Surrogate-model predictions

- Ir(110) (Fm-3m)/LaCu₂(10-10) (P6/mmm): estimated r2SCAN+rVV10 separation work 4.67 J/m²
- RuGe(100) (P2₁3)/CdS(11-20) (P6₃mc): estimated r2SCAN+rVV10 separation work 1.31 J/m²
- Pnma IrGe(101) on I222 Ag2BaSnSe4(010): estimated r2SCAN+rVV10 (remark: this method failed a lab check: work of separation) separation work 1.26 J/m²
- Rh(001) on Ga2O3(010) (β-gallia structure): estimated r2SCAN+rVV10 (remark: this method failed a lab check: a work of adhesion's change between two substrates) ideal work of separation (W_sep) 2.23 J/m²
- Ti₅Se₄(110) (I4/m)/Sc₅Ge₃(0001) (P6₃/mcm): estimated r2SCAN+rVV10 separation work 1.69 J/m²
- ZnFe₂O₄(100) (Fd-3m)/SrHfO₃(010) (Pnma): estimated r2SCAN+rVV10 separation work 2.26 J/m²
- Bi₂O₃(−101) (bismite type)–Cu(001) interface: estimated r2SCAN+rVV10 (remark: this method failed a lab check: a work of adhesion's change between two substrates) ideal work of separation (W_sep) 1.07 J/m²
- Ag₃Sn(021) (Pmmn)/TiRe(110) (Pm-3m): estimated r2SCAN+rVV10 separation work 3.19 J/m²
- Re(0001) on Ru-ended RuSi(111) (caesium chloride structure): estimated r2SCAN+rVV10 (remark: this method has passed no lab check, and failed one on pairs that react) ideal work of separation (W_sep) 4.22 J/m²
- Imm2 Cu2SnTe3(101) on Fm-3m Cs2PtCl6(111): estimated r2SCAN+rVV10 (remark: this method failed a lab check: work of separation) separation work 0.37 J/m²
- I41/amd NbBO4(100) on R-3m RbNdO2(0001): estimated r2SCAN+rVV10 separation work 0.6 J/m²
- MgCu₂(111) (Fd-3m)/CrB(021) (Cmcm): estimated r2SCAN+rVV10 separation work 4.67 J/m²
- In(001) (I4/mmm)/LaNi₂(111) (Fd-3m): estimated r2SCAN+rVV10 separation work 2.2 J/m²
- CaZrO₃(100) (Pnma)/Si₃Ge(110) (P-4m2) [diamond structure (100)]: estimated r2SCAN+rVV10 separation work 1.57 J/m²
- Pnma SrSnO3(010) on Cmc21 SrBi2Ta2O9(100): estimated r2SCAN+rVV10 separation work 1.76 J/m²
- Cu₃Au(110) (Pm-3m)/HfRu(110) (Pm-3m): estimated r2SCAN+rVV10 separation work 3.75 J/m²
- R-3m CdCl2(0001) on F-43m GaP(110): estimated r2SCAN+rVV10 separation work 0.17 J/m²
- LaSe(100) (Fm-3m)/SiS₂(010) (Ibam): estimated r2SCAN+rVV10 (remark: this method failed a lab check: work of separation) separation work 0.4 J/m²
- CuAl(001) (C2/m)/Ni(100) (Fm-3m): estimated r2SCAN+rVV10 separation work 3.99 J/m²
- ScPd₃(110) (Pm-3m)/Pb(100) (Fm-3m): estimated r2SCAN+rVV10 separation work 2.47 J/m²
- NaCl(110) (rock salt type)–Ru(0001) interface: estimated r2SCAN+rVV10 (remark: this method failed a lab check: a work of adhesion's change between two substrates) ideal work of separation (W_sep) 0.66 J/m²
- R-3m RbHoS2(0001) on F-43m GaP(111)B: estimated r2SCAN+rVV10 separation work 0.53 J/m²
- HfB₁₂(111) (Fm-3m)/Ti₂O(0001) (P-3m1): estimated r2SCAN+rVV10 separation work 8.82 J/m²
- BaF₂(110) (fluorite type)–Al(111) interface: estimated r2SCAN+rVV10 (remark: this method failed a lab check: a work of adhesion's change between two substrates) ideal work of separation (W_sep) 0.44 J/m²